## NaCdSbO3 in C2/c
ML-DFT-r2SCAN results
remark: without LO-TO splitting
maximum zone-center phonon frequency (no LO-TO splitting): 664 cm-1

## Ca4TiN4 in P-1, Al on Ti's site
ML-r²SCAN with HSE06 band edges results
remark: further charges may be stable
donor level (0/+1) above E_v: 0.33 eV

## (10-10)-oriented chromium gallium carbide surface in No. 194
an ML model of the study of adsorption in HSE06+D4 (starting from r²SCAN's structures) results
energy of adsorption of CO from the D4-corrected HSE06 hybrid functional: -1.55 eV

## La₃AlVSe₇ in No. 173, Rh dopant on an Al site (Rh_Al)
ML-DD-RSH-CAM results
remark: further charges may be stable
acceptor level (-1/0) above E_v: 1.20 eV

## YMoS₃ in No. 148, neutral Y vacancy (V_Y), μ_Y at the Y-rich limit
ML-r²SCAN+rVV10 results
E_form: 6.46 eV

## a-Hf₀.₇Zr₀.₃O₂ gate dielectric on GaN
ML-r²SCAN with hybrid band edges results
remark: a learned potential made the glass; this method failed a lab check
conduction band discontinuity ΔE_c (positive if higher in Hf₀.₇Zr₀.₃O₂): 1.67 eV

## Sr₇EuMg₈O₁₆ in No. 6
ML-DFT-r2SCAN results
lattice contribution to the thermal conductivity at 300 K (directional average, single isotope per element, r2SCAN + BTE): 3.7 W/mK

## V₂RuSi₆ in No. 21
ML-DFT-r2SCAN results
effective mass of holes: 0.71 m_0

## SrCrRhP2 in I-4m2
ML-DFT-r2SCAN results
predicted band gap: 0.00 eV

## (110)-oriented NdPtAl₃ surface in No. 107
ML-r²SCAN+rVV10 results
work function φ: 4.02 eV

## Mn32Al7GaAs8C16 in C2/c
ML-DFT-r2SCAN results
predicted band gap: 0.00 eV

## amorphous Ge₁₀Si₃Te₇₂S₁₅
ML-DFT-HSE06 results
remark: a learned potential made the glass
predicted gap without tail states: 1.39 eV

## LaIr₂ on an AlGaAs₂(110) substrate
ML-DFT-r2SCAN results
interface energy: 0.26 J/m2

## zirconium in No. 194, isolated Pt solute atom
ML-DFT-r2SCAN results
E_sol relative to the pure solute element: -1.28 eV

## Re(0001)–LaPO₄(010) (monazite type) interface
ML-r²SCAN+rVV10 results
remark: this method failed a lab check
interfacial cleavage energy: 0.79 J/m2

## ZrPN₃ in No. 15
ML-DFT-r2SCAN results
formation energy from the elements: -1.21 eV atom⁻¹